Surrogate-model predictions

At the estimated r2SCAN+rVV10 level, monoclinic ZrTe₃(101̄) on a cubic Mg₂Si(110) substrate (remark: this method failed a lab check: work of separation) shows a work of separation of 1.1 J/m².
According to estimated r2SCAN+rVV10, cubic Pd(111) on a hexagonal Hf(101̄1) substrate has a work of separation of 5.28 J/m².
At the estimated r2SCAN+rVV10 level, La(001)/ZnTiO₃(0001) (remark: this method failed a lab check: a work of adhesion's change between two substrates) shows a work of separation of 2.24 J/m².
According to estimated r2SCAN+rVV10, cubic YNi₂(111) on a cubic ScB₁₂(111) substrate has a work of separation of 5.51 J/m².
According to estimated r2SCAN+rVV10, Ag(001)/B-ended TiB₂(0001) (remark: this method has passed no lab check, and failed one on pairs that react) has a work of separation of 2.82 J/m².
At the estimated r2SCAN+rVV10 level, cubic ScAl₃(110) on a monoclinic NbSe₃(001) substrate shows a work of separation of 1.67 J/m².
According to estimated r2SCAN+rVV10, orthorhombic Zr₃AlN(001) on a trigonal MgI₂(011̄1) substrate (remark: this method failed a lab check: work of separation) has a work of separation of 0.94 J/m².
At the estimated r2SCAN+rVV10 level, Pnma NiGe(001) on Fm-3m Pd(110) shows a work of separation of 4.01 J/m².
At the estimated r2SCAN+rVV10 level, hexagonal Tm(0001) on a trigonal PtS₂(0001) substrate (remark: this method failed a lab check: work of separation) shows a work of separation of 3.21 J/m².
At the estimated r2SCAN+rVV10 level, cubic Pb(110) on a tetragonal Sr₄P₂O(101) substrate (remark: this method failed a lab check: work of separation) shows a work of separation of 0.92 J/m².
At the estimated r2SCAN+rVV10 level, Fm-3m HfN(100) on P63/mmc Tb(0001) shows a work of separation of 2.62 J/m².
According to estimated r2SCAN+rVV10, monoclinic Ni₃Sn₄(100) on a cubic TiW(111) [bcc (111)] substrate has a work of separation of 4.4 J/m².
According to estimated r2SCAN+rVV10, Fm-3m PmPo(100) on Fm-3m ThSe(100) has a work of separation of 0.92 J/m².
According to estimated r2SCAN+rVV10, orthorhombic BaPd(010) on a cubic Ag(111) substrate has a work of separation of 1.2 J/m².
At the estimated r2SCAN+rVV10 level, cubic V₃Sb(110) on a tetragonal InGaAs₂(100) [zincblende (110)] substrate (remark: this method failed a lab check: work of separation) shows a work of separation of 3.65 J/m².
According to estimated r2SCAN+rVV10, hexagonal YCu₅(0001) on a tetragonal Nb₅Si₃(110) substrate has a work of separation of 3.49 J/m².